Output of a DFT surrogate for materials that may not exist (not first-principles results).

Ho4Lu3ScS12 (Cmcm) | ML-r²SCAN+rVV10 | elastic constant (C44): 33 GPa
ScNiMo2O7 (P21/m) | ML-r²SCAN+U | elastic constant (C44): 83 GPa
LaNb2O6F (Pnma) | ML-r²SCAN | elastic constant (C44): 62 GPa
ThCoGe2 (Cmcm) | ML-r²SCAN | elastic constant (C44): 68 GPa
AgIr2In2 (Immm) | ML-r²SCAN | elastic constant (C44): 49 GPa
Sr2Rh3Te6 (P-62m) | ML-r²SCAN | elastic constant (C44): 21 GPa
Zr6Ga3C2N (C2/m) | ML-r²SCAN | elastic constant (C44): 98 GPa
SrGa (Cmcm) | ML-r²SCAN | elastic constant (C44): 20 GPa
ScOPt2Zn (Imm2) | ML-r²SCAN | elastic constant (C44): 39 GPa
SnCrO4 (I4122) | ML-r²SCAN+U | elastic constant (C44): 83 GPa
Ag2CuSnTe4 (I-42m) | ML-r²SCAN+rVV10 | elastic constant (C44): 16 GPa
Cs2Ti3SbCl3F14 (P-1) | ML-r²SCAN+rVV10 | elastic constant (C44): 12 GPa
CaScMg2Au4 (R-3m) | ML-r²SCAN | elastic constant (C44): 23 GPa
NbHf8Te6 (Pmmn) | ML-r²SCAN | elastic constant (C44): 38 GPa
VZnGe2 (I-4m2) | ML-r²SCAN | elastic constant (C44): 79 GPa
BaRuZn2Ga (P4/mmm) | ML-r²SCAN | elastic constant (C44): 15 GPa
FeMnP2O7 (C2) | ML-r²SCAN+U and HSE06 | elastic constant (C44): 61 GPa
ScTa (P4/nmm) | ML-r²SCAN | elastic constant (C44): 49 GPa
Ni2Pt3O8 (P-6m2) | ML-r²SCAN | elastic constant (C44): 32 GPa
Ba6Y10Ga4As10S5 (I4/mmm) | ML-r²SCAN+rVV10 | elastic constant (C44): 30 GPa
SmScFeGe2 (P-3) | ML-r²SCAN | elastic constant (C44): 59 GPa
Cr2GePRh4 (P2/m) | ML-r²SCAN | elastic constant (C44): 98 GPa
YGaSe3 (R3m) | ML-r²SCAN+rVV10 | elastic constant (C44): 11 GPa
CsK3As4F24 (P21) | ML-r²SCAN | elastic constant (C44): 6 GPa
V6WFe (Amm2) | ML-r²SCAN | elastic constant (C44): 51 GPa
PdAu5Zn6 (Immm) | ML-r²SCAN | elastic constant (C44): 53 GPa
GdTiTaO6 (P42nm) | ML-r²SCAN | elastic constant (C44): 90 GPa
In12NiAgPt8 (C2/m) | ML-r²SCAN | elastic constant (C44): 35 GPa
La3Mg3Ni2Rh (P-62m) | ML-r²SCAN | elastic constant (C44): 27 GPa
ThRuSi2 (Cmcm) | ML-r²SCAN | elastic constant (C44): 69 GPa
Sc2IrAgO (P4/mmm) | ML-r²SCAN | elastic constant (C44): 55 GPa
Ba2Yb2O5 (C2/m) | ML-r²SCAN | elastic constant (C44): 51 GPa